RuCr₂Sr₆O₁₂ [#2] (evaluated at temperature T = 300 K) was studied in ML-r2SCAN+U, where its median free path (heat carriers) equals 34.2 nm. Within ML-r2SCAN, HfCa₁₁C₂₄ [#1] (evaluated at temperature T = 300 K) is found to have a median free path (heat carriers) of 19.9 nm. SnCs₃Te₃ [#15] (evaluated at temperature T = 300 K) was studied in ML-r2SCAN+rVV10, where its median free path (heat carriers) equals 7.8 nm. Within ML-r2SCAN, CaHfZrO4 [P-42m] (at 300 K) is found to have a median free path (heat carriers) of 29.2 nm. GdBiB14O24 [Ibca] (at 300 K) was studied in ML-r2SCAN+U, where its median free path (heat carriers) equals 8.6 nm. Within ML-r2SCAN, Hf(SeO4)2 [Pnma] (at 300 K) is found to have a median free path (heat carriers) of 4.6 nm. Within ML-r2SCAN, YNaS₂ [#166] (evaluated at temperature T = 300 K) is found to have a median free path (heat carriers) of 16.7 nm. BiNbO₄ [#33] (evaluated at temperature T = 300 K) was studied in ML-r2SCAN, where its median free path (heat carriers) equals 6.4 nm. Within ML-r2SCAN, PbCdKRb [#2] (evaluated at temperature T = 300 K) is found to have a median free path (heat carriers) of 12.0 nm. Within ML-r2SCAN+U, CrCo₅O₈ [#12] (evaluated at temperature T = 300 K) is found to have a median free path (heat carriers) of 150 nm. ordered CuGe₀.₅Sn₀.₅Te₀.₅S₁.₅ [#8] (evaluated at temperature T = 300 K) was studied in ML-r2SCAN, where its median free path (heat carriers) equals 78 nm. Within ML-r2SCAN, Cu₂Si₆HgBiTeS₆ [#2] (evaluated at temperature T = 300 K) is found to have a median free path (heat carriers) of 9.7 nm. Sn₃Cr₂TiNa₂O₁₂ [#2] (evaluated at temperature T = 300 K) was studied in ML-r2SCAN+U, where its median free path (heat carriers) equals 34.3 nm. Al₂Mn₃O₈ [#85] (evaluated at temperature T = 300 K) was studied in ML-r2SCAN+U, where its median free path (heat carriers) equals 78 nm. Within ML-r2SCAN, Zr4Rh5Sb5 [I-4] (at 300 K) is found to have a median free path (heat carriers) of 78 nm. Within ML-r2SCAN, RbLi₂Al₂B₃O₉ [#13] (evaluated at temperature T = 300 K) is found to have a median free path (heat carriers) of 8.7 nm. Within ML-r2SCAN, Ga₂SiSe₄ [#23] (evaluated at temperature T = 300 K) is found to have a median free path (heat carriers) of 44 nm. Within ML-r2SCAN, ordered BeSnAs₀.₅P₁.₅ [#5] (evaluated at temperature T = 300 K) is found to have a median free path (heat carriers) of 397 nm. PdGeSeS₂ [#12] (evaluated at temperature T = 300 K) was studied in ML-r2SCAN+rVV10, where its median free path (heat carriers) equals 52 nm. ordered Ti₀.₂₅Zr₀.₇₅O₂ [#121] (evaluated at temperature T = 300 K) was studied in ML-r2SCAN, where its median free path (heat carriers) equals 2.73 nm. MgCdGe2P4 [I-4] (at 300 K) was studied in ML-r2SCAN, where its median free path (heat carriers) equals 296 nm. Within ML-r2SCAN+U, Au2Hf2O7 [C2/c] (at 300 K) is found to have a median free path (heat carriers) of 52 nm. AgGeSnP₃ [#8] (evaluated at temperature T = 300 K) was studied in ML-r2SCAN, where its median free path (heat carriers) equals 167 nm. Within ML-r2SCAN+rVV10, ZrAg₄Te₄ [#8] (evaluated at temperature T = 300 K) is found to have a median free path (heat carriers) of 24.7 nm. BaRbP [#189] (evaluated at temperature T = 300 K) was studied in ML-r2SCAN+rVV10, where its median free path (heat carriers) equals 10.3 nm. Within ML-r2SCAN, MgSrPF [#129] (evaluated at temperature T = 300 K) is found to have a median free path (heat carriers) of 17.6 nm. Within ML-r2SCAN, TaLi₃O₄ [#31] (evaluated at temperature T = 300 K) is found to have a median free path (heat carriers) of 69 nm. Within ML-r2SCAN, LiCsSi₂O₅ [#2] (evaluated at temperature T = 300 K) is found to have a median free path (heat carriers) of 3.7 nm. Hg₄In₂Rb₂GeS₁₀ [#8] (evaluated at temperature T = 300 K) was studied in ML-r2SCAN+rVV10, where its median free path (heat carriers) equals 10.5 nm. RhAsS [P213] (at 300 K) was studied in ML-r2SCAN, where its median free path (heat carriers) equals 133 nm. Within ML-r2SCAN, Ca₂BaGe₂H₁₄ [#139] (evaluated at temperature T = 300 K) is found to have a median free path (heat carriers) of 23.3 nm. Within ML-r2SCAN, Zn3VSe4 [I-42m] (at 300 K) is found to have a median free path (heat carriers) of 126 nm.